Estimates from a network trained on simulations for real and hypothetical materials:

| formula | symmetry | functional | lowest plasmon energy [eV] |
|---|---|---|---|
| tetragonal Al₂Rh₃Ti | I4̄2m, tetragonal | ML-DFT (r2SCAN) | 18.3 |
| La2Cu2Ga | C2/c | ML-DFT (r2SCAN) | 12.2 |
| monoclinic FeCu₃C₄ | C2/m, monoclinic | ML-DFT (r2SCAN) | 13.7 |
| tetragonal Ga₃Cu₄Y₂Ge | P4̄m2, tetragonal | ML-DFT (r2SCAN) | 14.3 |
| monoclinic Si₆Ni₃Sb₁₂Ru₂Rh₁₃ | C2, monoclinic | ML-DFT (r2SCAN) | 19.1 |
| tetragonal BeSi₈Al₅ | I4̄, tetragonal | ML-DFT (r2SCAN) | 16.8 |
| tetragonal LuSnP₂Ru₁₀ | I4/mmm, tetragonal | ML-DFT (r2SCAN) | 20.5 |
| monoclinic Si₈Zr₂Pt | C2/m, monoclinic | ML-DFT (r2SCAN) | 18.4 |
| Sc2Mg3Ga3 | P63/mcm | ML-DFT (r2SCAN) | 13.4 |
| tetragonal Ga₂Ag₅La | I4/mmm, tetragonal | ML-DFT (r2SCAN) | 10.6 |
| cubic YPd₃S₄ | Pm3̄n, cubic | ML-DFT (r2SCAN) | 18.8 |
| Ti2PdAs2 | P63/mmc | ML-DFT (r2SCAN) | 18.1 |
| cubic ScSb₃O | Pm3̄m, cubic | ML-DFT (r2SCAN) | 13.1 |
| Ca3AgIn2 | Cmmm | ML-DFT (r2SCAN) | 10.7 |
| trigonal Ga₂Ni₂MgY | P3̄m1, trigonal | ML-DFT (r2SCAN) | 14.3 |
| monoclinic MgIr₅Cu₄ | C2/m, monoclinic | ML-DFT (r2SCAN) | 19.5 |
| rhombohedral Rh₃Ag₃Te₈ | R3̄m, rhombohedral | ML-DFT (r2SCAN) | 16.9 |
| tetragonal Co₁₂SrB₆ | I4₁/a, tetragonal | ML-DFT (r2SCAN) | 17.3 |
| hexagonal Al₃PdHf₂ | P6₃/mmc, hexagonal | ML-DFT (r2SCAN) | 17.4 |
| hexagonal In₃Au₃NiPd₂ | P6̄2m, hexagonal | ML-DFT (r2SCAN) | 11.3 |
| orthorhombic Al₅AuSi₄ | Cmcm, orthorhombic | ML-DFT (r2SCAN) | 16.4 |
| orthorhombic PdTi₃Hf₄ | Pmm2, orthorhombic | ML-DFT (r2SCAN) | 15.2 |
| hexagonal Be₃Cu₂Mg | P6/mmm, hexagonal | ML-DFT (r2SCAN) | 15.5 |
| Ti2PdSb2 | P4/mbm | ML-DFT (r2SCAN) | 16.6 |